Compound & Symmetry & Functional & Hole Frohlich coupling \\
\hline
ZnSiO$_3$ (zinc metasilicate) & Imma, no. 74 & ML-r2SCAN & 4 \\
LiBaP$_3$O$_6$N$_3$H$_3$ & C2/m, no. 12 & ML-r2SCAN & 9 \\
Bi$_2$Si$_2$O$_7$ & C2/m, no. 12 & ML-r2SCAN & 3 \\
RbCa$_2$(BO$_3$)Br$_2$ & R32, no. 155 & ML-r2SCAN & 10 \\
Y$_3$Au$_3$P$_4$ & I$\bar{4}$3d, no. 220 & ML-r2SCAN & 0.4 \\
Ga$_4$GeS$_7$ & Pc, no. 7 & ML-r2SCAN & 2.9 \\
Cs$_2$TeO$_3$ (cesium tellurite) & P$\bar{3}$m1, no. 164 & ML-r2SCAN & 10 \\
TlAsO3 & P-31c & ML-r2SCAN+rVV10 and r2SCAN & 3 \\
Li$_4$VO$_4$F & Cc, no. 9 & ML-r2SCAN & 7 \\
CuGeSeS$_2$ & C2/m, no. 12 & ML-r2SCAN+rVV10 and r2SCAN & 0.5 \\
TbBO3 & Pa-3 & ML-r2SCAN & 6 \\
ZnSb3SClO8 & Cmcm & ML-r2SCAN & 6 \\
Li2Nb4O11 & R-3c & ML-r2SCAN & 4 \\
Ca$_6$C$_3$S$_7$ & I4/m, no. 87 & ML-r2SCAN & 4 \\
NaTlSO$_4$ & P$\bar{3}$, no. 147 & ML-r2SCAN & 10 \\
Cs$_2$Pb$_2$Cl$_5$F & Amm2, no. 38 & ML-r2SCAN & 3.2 \\
CdBi$_5$Pb$_2$BrO$_{10}$ & P2$_1$/m, no. 11 & ML-r2SCAN+rVV10 and r2SCAN & 4 \\
RhPTe & P2$_1$3, no. 198 & ML-r2SCAN & 0.10 \\
Li3VO4 & C2/c & ML-r2SCAN & 5 \\
CsSmCdSe$_3$ & Cm, no. 8 & ML-r2SCAN+rVV10 and r2SCAN & 2.4 \\
Zn$_3$Sn$_2$O$_7$ & Cmc2$_1$, no. 36 & ML-r2SCAN & 5 \\
Si$_3$B$_{22}$C$_4$ & P1, no. 1 & ML-r2SCAN & 0.20 \\
Sr$_2$BeAsP & P2$_1$/m, no. 11 & ML-r2SCAN+rVV10 and r2SCAN & 1.1 \\
Hf3GeO8 & I-42m & ML-r2SCAN & 4 \\
HgZn$_2$Te$_3$ & Cc, no. 9 & ML-r2SCAN+rVV10 and r2SCAN & 0.5 \\
LaY$_3$In$_4$O$_{12}$ & Pm, no. 6 & ML-r2SCAN & 4 \\
K2Tm2InAg3S7 & P1 & ML-r2SCAN & 2.1 \\
KNO$_3$ (potassium nitrate) & R3c, no. 161 & ML-r2SCAN & 15 \\
Mg$_3$HgSe$_4$ & P4/mmm, no. 123 & ML-r2SCAN+rVV10 and r2SCAN & 1.9 \\
ZnSO$_4$ (zinc sulfate) & Cmcm, no. 63 & ML-r2SCAN & 5 \\
AsBO$_4$ & I$\bar{4}$, no. 82 & ML-r2SCAN & 4 \\
CaTiN$_2$ & P4/nmm, no. 129 & ML-r2SCAN & 1.3 \\